# Values estimated by a neural network for known or invented materials (not calculations)

ML-r2SCAN+U run on CuAc2O4 (P42/mnm) finished: bulk modulus = 129 GPa